# Neural-network predictions for known or invented materials (not calculations)

CdBe3Se4 (#160) was studied in ML-r2SCAN meta-GGA, where its hole mass equals 0.72 m_e.
Within ML-r2SCAN meta-GGA, MgCd2F6 (#136) is found to have a hole mass of 2.54 m_e.
Within ML-r2SCAN+rVV10, CsK2ZnSbH2 (#2) is found to have a hole mass of 1.59 m_e.
Within ML-r2SCAN meta-GGA, Li2Sn8As3P3O24 (#2) is found to have a hole mass of 3.9 m_e.
CFe(SeO4)2 (P-1) was studied in ML-r2SCAN+U, where its hole mass equals 23.2 m_e.
Within ML-r2SCAN+rVV10, Ba3Y3LuTe8S (#167) is found to have a hole mass of 0.52 m_e.
CsYMnBr6 (#149) was studied in ML-r2SCAN+U+rVV10, where its hole mass equals 9.6 m_e.
Li2CaPbF8 (#82) was studied in ML-r2SCAN meta-GGA, where its hole mass equals 14.4 m_e.
Within ML-r2SCAN meta-GGA, Pr2SbO5F (#1) is found to have a hole mass of 5.5 m_e.
AgSnVF6 (#15) was studied in ML-r2SCAN meta-GGA, where its hole mass equals 7.2 m_e.
Within ML-r2SCAN+rVV10, Li2GaAl3O4N2 (Pmc21) is found to have a hole mass of 2.57 m_e.
Within ML-r2SCAN meta-GGA, Ra2Mg8Zn3F26 (#14) is found to have a hole mass of 19.7 m_e.
Y2Ti3Mo5O24 (#13) was studied in ML-r2SCAN+rVV10, where its hole mass equals 8.8 m_e.
Be2Al5P5Se2 (#44) was studied in an ML model of a calculation of effective masses (r2SCAN on HSE06's structure, without spin-orbit coupling), where its mean hole mass equals 0.63 mₑ.
Within ML-r2SCAN+rVV10, CuC2N3H2 (#2) is found to have a hole mass of 2.81 m_e.
Within ML-r2SCAN+rVV10, Rb2Tc3Ag4Cl18 (#148) is found to have a hole mass of 4.7 m_e.
Rb10Ti5Zn5Se8S12 (Fddd) was studied in ML-r2SCAN+rVV10, where its hole mass equals 2.44 m_e.
BaSrAsBr (#160) was studied in ML-r2SCAN+rVV10, where its hole mass equals 3.6 m_e.
Rb3IrF6 (#12) was studied in ML-r2SCAN meta-GGA, where its hole mass equals 38 m_e.
Within ML-r2SCAN meta-GGA, ordered GeS0.5Se0.5 (#166) is found to have a hole mass of 0.153 m_e.
Within ML-r2SCAN+rVV10, RbTlAl2I8 (#129) is found to have a hole mass of 2.24 m_e.
Within ML-r2SCAN meta-GGA, ZrGe2O6 (P-31m) is found to have a hole mass of 2.49 m_e.
Within ML-r2SCAN meta-GGA, Tl2ZnO2 (#72) is found to have a hole mass of 0.95 m_e.
Within ML-r2SCAN+rVV10, Sn13H13N5S6 (P-1) is found to have a hole mass of 1.66 m_e.
BaSnV2O8 (C2/m) was studied in ML-r2SCAN meta-GGA, where its hole mass equals 2.61 m_e.
Fr2PbW3O12 (R-3m) was studied in ML-r2SCAN meta-GGA, where its hole mass equals 2.67 m_e.
Within ML-r2SCAN meta-GGA, Ba3CdTaNbO9 (#156) is found to have a hole mass of 2.12 m_e.
Within ML-r2SCAN+rVV10, RbLa2CeSe5S (#11) is found to have a hole mass of 4.8 m_e.
Within ML-r2SCAN+rVV10, RbCaI3 (Cmcm) is found to have a hole mass of 1.67 m_e.
Cu7MnCr8O32 (P-1) was studied in ML-r2SCAN+U, where its hole mass equals 7.6 m_e.
Cu3Pb2HfO6 (#12) was studied in ML-r2SCAN meta-GGA, where its hole mass equals 2.24 m_e.
Within ML-r2SCAN+U+rVV10, WBr2F2 (#65) is found to have a hole mass of 1.15 m_e.